Estimates for ideal, clean interfaces

At the estimated r2SCAN+rVV10 level, Be(0001) on ReO3(110) (rhenium trioxide structure) (remark: this method has passed no lab check, and failed one on pairs that react) shows an ideal work of separation of 2.01 J/m^2. At the estimated r2SCAN+rVV10 level, Fm-3m ZrN(100) on Fd-3m ZnAl2S4(100) (remark: this method failed a lab check: work of separation) shows an ideal work of separation of 1.32 J/m^2. At the estimated r2SCAN+rVV10 level, Cmc21 Mg2PN3(100) on P-31m BaSb2O6(11-20) shows an ideal work of separation of 1.49 J/m^2. At the estimated r2SCAN+rVV10 level, orthorhombic ThSe2(101)/monoclinic SrGa4O7(100) shows an ideal work of separation of 1.25 J/m^2. According to estimated r2SCAN+rVV10, I41md NbP(101) on Fm-3m Ni(110) has an ideal work of separation of 4.02 J/m^2. According to estimated r2SCAN+rVV10, the interface between Cu(111) and CaMoO4(001) (remark: this method failed a lab check: a work of adhesion's change between two substrates) has an ideal work of separation of 0.6 J/m^2. At the estimated r2SCAN+rVV10 level, the interface between CoAl(110) and CaMoO4(001) (remark: this method failed a lab check: a work of adhesion's change between two substrates) shows an ideal work of separation of 1.06 J/m^2. According to estimated r2SCAN+rVV10, hexagonal NbB2(10-11)/orthorhombic FeSe2(001) (remark: this method failed a lab check: work of separation) has an ideal work of separation of 1.68 J/m^2.